Estimates for ideal, clean interfaces

crystal & method & remark & interfacial work of separation [J/m²] \\
\hline
TaO2(100)/Sb2Te3(0001) & estimated r²SCAN+rVV10 & this method failed a lab check: work of separation & 0.25 \\
Ti3AlN(100)/AlGaAs2(001) [zincblende (100)] & estimated r²SCAN+rVV10 & this method failed a lab check: work of separation & 2.19 \\
CaTe(100)/BAs(100) & estimated r²SCAN+rVV10 & - & 0.54 \\
ZrSi2(001)/NiAs(10-10) & estimated r²SCAN+rVV10 & - & 1.85 \\
In(110)/Y2Ge2O7(001) & estimated r²SCAN+rVV10 & this method failed a lab check: work of separation & 0.73 \\
AlGaN2(100) [wurtzite (11-20)]/CeO2(110) & estimated r²SCAN+rVV10 & - & 1.96 \\
RbTmO2(10-11)/Sr2PdO3(001) & estimated r²SCAN+rVV10 & - & 0.47 \\
Sc3InN(110)/SiC(100) [F-43m] & estimated r²SCAN+rVV10 & this method failed a lab check: work of separation & 4.07 \\
SrRuO3(100)/LiZnP(110) & estimated r²SCAN+rVV10 & this method failed a lab check: work of separation & 1.69 \\
Ga(100)/Yb(100) & estimated r²SCAN+rVV10 & - & 2.18 \\
TaTe2(20-1)/Pd3B(010) & estimated r²SCAN+rVV10 & - & 1.41 \\
film of Pb(001) on ZnGa2O4(001) & estimated r²SCAN+rVV10 & this method failed a lab check: a work of adhesion's change between two substrates & 0.73 \\
BaAg2(121)/BaPd(111) & estimated r²SCAN+rVV10 & - & 1.1 \\
hexagonal GaN(11-20)/Na3AgO2(001) & estimated r²SCAN+rVV10 & - & 1.3 \\
CoSi2(110)/TmTl(111) & estimated r²SCAN+rVV10 & - & 2.6 \\
Fm-3m TaC(100) on P-3m1 CaMg2As2(0001) & estimated r²SCAN+rVV10 & this method failed a lab check: work of separation & 0.92 \\
ScRh3(111)/MgAg(100) & estimated r²SCAN+rVV10 & - & 2.79 \\
Pnma SrCaGe(001) on R-3m NiBr2(0001) & estimated r²SCAN+rVV10 & - & 0.53 \\
TaN(10-10) [P-62m]/RbLuO2(10-14) & estimated r²SCAN+rVV10 & this method failed a lab check: work of separation & 1.33 \\
film of RuAl(110) on TaN-terminated ε-TaN-type TaN(0001) & estimated r²SCAN+rVV10 & this method has passed no lab check, and failed one on pairs that react & 2.77 \\
I4/mcm Zr2Si(001) on R-3m Ba3P2O8(0001) & estimated r²SCAN+rVV10 & this method failed a lab check: work of separation & 0.71 \\
NbB2(10-11)/PrOCl(001) & estimated r²SCAN+rVV10 & this method failed a lab check: work of separation & 0.45 \\
BaTe(100)/HgF2(111) & estimated r²SCAN+rVV10 & - & 1.32 \\
Nb(110)/HfB2(0001) & estimated r²SCAN+rVV10 & - & 6.78 \\
Sn(100) on Sr-ended SrSnO3(010) (orthorhombic perovskite structure) & estimated r²SCAN+rVV10 & this method failed a lab check: a work of adhesion's change between two substrates & 0.75 \\
MnPd(101)/AgScO2(0001) & estimated r²SCAN+rVV10 & this method failed a lab check: work of separation & 2.04 \\
P4/mmm MnIr(101) on P63/m LaBr3(10-10) & estimated r²SCAN+rVV10 & this method failed a lab check: work of separation & 0.65 \\
CoGe2(110)/AgScO2(11-20) & estimated r²SCAN+rVV10 & this method failed a lab check: work of separation & 1.21 \\
Sn(100)/Ag3AsSe3(11-20) & estimated r²SCAN+rVV10 & this method failed a lab check: work of separation & 0.74 \\
TiSe(10-10)/InSe(0001) [P6_3/mmc] & estimated r²SCAN+rVV10 & this method failed a lab check: work of separation & 0.26 \\
ZrGe(110)/GaAs(110) & estimated r²SCAN+rVV10 & this method failed a lab check: work of separation & 1.47 \\
Pm-3m CuAu3(111) on Pm-3m ZrRh3(111) & estimated r²SCAN+rVV10 & - & 3.7 \\